Estimated by a model fitted to DFT

Interstitial Pt diffusion in zinc-blende ZnSe (charge state +2) was studied in estimated HSE06, where its migration barrier equals 0.83 eV.